Within ML-r2SCAN meta-GGA, Mg₃Ag₃Al₂ (Immm) is found to have a bulk modulus of 73 GPa.
Within ML-r2SCAN meta-GGA, a dilute Ag solute in In (I41/amd) is found to have a heat of solution from its element of 0.30 eV.